# Surrogate-model predictions

Crystal, Functional, Remark, Valence band discontinuity ΔEv (positive if higher in the first layer) [eV]
CaₓPb₁₋ₓHfO₃ (x = 0.5)/NaTaO₃ on PrScO₃(001), an ML model of a dielectric-dependent hybrid+SOC, this method failed a lab check, 1.02
Ba₀.₅Pb₀.₅Zr₀.₂₅Ti₀.₇₅O₃/BaₓCa₁₋ₓTiO₃ (x = 0.5) on LaScO₃(001), an ML model of a dielectric-dependent hybrid+SOC, this method failed a lab check, 0.37
β-Al₁.₂₅In₀.₅Ga₀.₂₅O₃/β-(AlₓIn₁₋ₓ)₂O₃ (x = 0.75) on β-Ga₂O₃(001), an ML model of a dielectric-dependent hybrid+SOC, this method failed a lab check, 0.14
LaGaO3/KTa0.25Nb0.75O3 on Ca0.5Pb0.5Sn0.5Ti0.5O3(001), an ML model of a dielectric-dependent hybrid+SOC, this method failed a lab check, -0.04
PbTiO3/AgNbO3 on BiAl0.25Sc0.75O3(001), an ML model of a dielectric-dependent hybrid+SOC, this method failed a lab check, 0.25
KₓNa₁₋ₓNbO₃ (x = 0.5)/PbSnₓTi₁₋ₓO₃ (x = 0.5) on SrZr₀.₅Ti₀.₅O₃(001), an ML model of a dielectric-dependent hybrid+SOC, this method failed a lab check, -0.66
PbGeO₃/LaAlO₃ on NaSbO₃(001), an ML model of a dielectric-dependent hybrid+SOC, this method failed a lab check, 0.85
NaSbO₃/CaHfO₃ on Na₀.₅Ag₀.₅NbO₃(001), an ML model of a dielectric-dependent hybrid+SOC, this method failed a lab check, -0.54
KₓAg₁₋ₓTaO₃ (x = 0.5)/KTaₓSb₁₋ₓO₃ (x = 0.5) on BiAl₀.₂₅Sc₀.₇₅O₃(001), an ML model of a dielectric-dependent hybrid+SOC, this method failed a lab check, 0.74
β-Al1.25In0.5Ga0.25O3/β-AlIn0.5Ga0.5O3 on β-Ga2O3(010), an ML model of a dielectric-dependent hybrid+SOC, this method failed a lab check, -0.09
LaScO₃/LaₓBi₁₋ₓScO₃ (x = 0.5) on Sr₀.₅Pb₀.₅ZrO₃(001), an ML model of a dielectric-dependent hybrid+SOC, this method failed a lab check, -0.64
β-Ga₂O₃/β-AlInₓGa₁₋ₓO₃ (x = 0.25) on β-Al₁.₂₅Ga₀.₇₅O₃(001), an ML model of a dielectric-dependent hybrid+SOC, this method failed a lab check, 0.08
CaZrₓHf₁₋ₓO₃ (x = 0.5)/BaTiₓGe₁₋ₓO₃ (x = 0.25) on BaTi₀.₂₅Ge₀.₇₅O₃(001), an ML model of a dielectric-dependent hybrid+SOC, this method failed a lab check, -0.47
KₓNa₁₋ₓTaO₃ (x = 0.5)/SrₓPb₁₋ₓSnO₃ (x = 0.5) on KTaO₃(001), an ML model of a dielectric-dependent hybrid+SOC, this method failed a lab check, -0.65
SrZrO₃/KTaO₃ on LSAT(001), an ML model of a dielectric-dependent hybrid+SOC, this method failed a lab check, -0.03
β-AlGaO₃/β-(AlₓGa₁₋ₓ)₂O₃ (x = 0.375) on β-Al₀.₇₅Ga₁.₂₅O₃(2̄01), an ML model of a dielectric-dependent hybrid+SOC, this method failed a lab check, -0.08
Ba0.5Pb0.5TiO3/SrGeO3 on NaNbO3(001), an ML model of a dielectric-dependent hybrid+SOC, this method failed a lab check, 1.05
LaₓY₁₋ₓScO₃ (x = 0.5)/KTaₓNb₁₋ₓO₃ (x = 0.75) on BiScO₃(001), an ML model of a dielectric-dependent hybrid+SOC, this method failed a lab check, -0.11
"KxAg1−xTaO3 (x = 0.5)/BiAlxSc1−xO3 (x = 0.25), coherently strained to (001)-oriented LaScO3", an ML model of a dielectric-dependent hybrid+SOC, this method failed a lab check, -0.52
β-(AlₓGa₁₋ₓ)₂O₃ (x = 0.75)/β-AlGaO₃ on β-Ga₂O₃(2̄01), an ML model of a dielectric-dependent hybrid+SOC, this method failed a lab check, -0.18
KNbO₃/SrZrₓTi₁₋ₓO₃ (x = 0.5) on GdScO₃(001), an ML model of a dielectric-dependent hybrid+SOC, this method failed a lab check, 0.23
BiInO3/KTa0.75Nb0.25O3 on BiInO3(001), an ML model of a dielectric-dependent hybrid+SOC, this method failed a lab check, 0.50
KNbO₃/AgTaₓSb₁₋ₓO₃ (x = 0.5) on KNbO₃(001), an ML model of a dielectric-dependent hybrid+SOC, this method failed a lab check, -0.21
KNbO₃/BaSnO₃ on SrZrO₃(001), an ML model of a dielectric-dependent hybrid+SOC, this method failed a lab check, 0.69
La0.5Y0.5Al0.5In0.5O3/K0.5Ag0.5NbO3 on K0.5Na0.5NbO3(001), an ML model of a dielectric-dependent hybrid+SOC, this method failed a lab check, -0.62
KTaO₃/PbHfₓTi₁₋ₓO₃ (x = 0.5) on SrTiO₃(001), an ML model of a dielectric-dependent hybrid+SOC, this method failed a lab check, -1.23
β-(AlₓGa₁₋ₓ)₂O₃ (x = 0.625)/β-Al₀.₅In₀.₂₅Ga₁.₂₅O₃ on β-Al₁.₅Ga₀.₅O₃(2̄01), an ML model of a dielectric-dependent hybrid+SOC, this method failed a lab check, -0.53
β-Al₁.₂₅In₀.₂₅Ga₀.₅O₃/β-(InₓGa₁₋ₓ)₂O₃ (x = 0.25) on β-Al₁.₂₅In₀.₂₅Ga₀.₅O₃(001), an ML model of a dielectric-dependent hybrid+SOC, this method failed a lab check, -0.39
SrSnₓGe₁₋ₓO₃ (x = 0.75)/KₓNa₁₋ₓTaO₃ (x = 0.5) on K₀.₅Ag₀.₅NbO₃(001), an ML model of a dielectric-dependent hybrid+SOC, this method failed a lab check, -0.23
β-Al0.5In0.5GaO3/β-AlIn0.5Ga0.5O3 on β-Al0.5Ga1.5O3(010), an ML model of a dielectric-dependent hybrid+SOC, this method failed a lab check, 0.26
Sr0.5Pb0.5Zr0.5Sn0.5O3/La0.5Bi0.5ScO3 on KNbO3(001), an ML model of a dielectric-dependent hybrid+SOC, this method failed a lab check, -0.24
KTaO₃/SrTiₓGe₁₋ₓO₃ (x = 0.75) on NaTa₀.₂₅Nb₀.₇₅O₃(001), an ML model of a dielectric-dependent hybrid+SOC, this method failed a lab check, -0.46